P12H7BrN2O2W [P-1]; ML-HSE06; predicted band gap with SOC 1.88 eV
Ni8Pt2As [C2/m, No. 12]; ML-r2SCAN; predicted band gap with SOC 0.00 eV
neptunium diselenide [R-3m, No. 166]; ML-r2SCAN; predicted band gap with SOC 0.37 eV
Ir2SnNi [P21/c]; ML-r2SCAN; predicted band gap with SOC 0.00 eV
In2SnO4 [P212121, No. 19]; ML-HSE06; predicted band gap with SOC 2.02 eV
C21H21OP [R3, No. 146]; ML-r2SCAN+rVV10; predicted band gap with SOC 4.07 eV
calcium lanthanum sulfide [Pnma, No. 62]; ML-HSE06; predicted band gap with SOC 2.53 eV
InIrSb6 [C2/m, No. 12]; ML-r2SCAN+rVV10; predicted band gap with SOC 0.00 eV
Ge2OS [R-3, No. 148]; ML-HSE06; predicted band gap with SOC 2.05 eV
Zr2Nb4In [P4/nmm, No. 129]; ML-r2SCAN; predicted band gap with SOC 0.00 eV
La5Zr2Pb2S13 [I4mm, No. 107]; ML-r2SCAN+rVV10; predicted band gap with SOC 0.01 eV
Na2Mg3O4 [P23, No. 195]; ML-HSE06; predicted band gap with SOC 4.38 eV
Sr5Si2Bi [I4/mcm, No. 140]; ML-r2SCAN; predicted band gap with SOC 0.01 eV
SmAg3Te3 [R-3]; ML-HSE06 (remark: 4f levels left out); predicted band gap with SOC 1.45 eV
Y2AuSe [Cmcm, No. 63]; ML-r2SCAN; predicted band gap with SOC 0.00 eV
Sr3Te4 [C2/m, No. 12]; ML-HSE06; predicted band gap with SOC 1.76 eV
K2PbS3 [Cmcm, No. 63]; ML-HSE06; predicted band gap with SOC 1.76 eV
strontium pyroborate [P212121, No. 19]; ML-HSE06; predicted band gap with SOC 6.15 eV
Ta2Ti2As3Ru8Pt [R-3m, No. 166]; ML-r2SCAN+rVV10; predicted band gap with SOC 0.00 eV
Si4Hg2SbPb [P63/mmc]; ML-r2SCAN; predicted band gap with SOC 0.00 eV
ScAu3Zr2 [P-6m2, No. 187]; ML-r2SCAN; predicted band gap with SOC 0.00 eV
Sc2Co3Cu [P63/mmc, No. 194]; ML-r2SCAN; predicted band gap with SOC 0.00 eV
Ti12Nb5Ag2Sn4As3 [C2, No. 5]; ML-r2SCAN; predicted band gap with SOC 0.00 eV
Ba2RuPdGe [P4/nmm, No. 129]; ML-r2SCAN; predicted band gap with SOC 0.00 eV
Nb2Si4Sn12SbRhO40 [R3, No. 146]; ML-r2SCAN; predicted band gap with SOC 1.26 eV
Sr5Ag3Ge2Pd2Au [R3m, No. 160]; ML-r2SCAN; predicted band gap with SOC 0.00 eV
Mg8MnRe6Au4 [Fmmm, No. 69]; ML-r2SCAN; predicted band gap with SOC 0.00 eV
Cs8CaTe6 [I-42m, No. 121]; ML-r2SCAN+rVV10; predicted band gap with SOC 0.58 eV
CaCdI4 [C2/m, No. 12]; ML-HSE06; predicted band gap with SOC 2.95 eV
K6(O2)Br4 [R-3c]; ML-r2SCANh; predicted band gap with SOC 2.80 eV
C14H17ClN2 [P-1, No. 2]; ML-HSE06; predicted band gap with SOC 4.45 eV
Sc6Ta6V3Ir2Pd3 [R-3m, No. 166]; ML-r2SCAN; predicted band gap with SOC 0.00 eV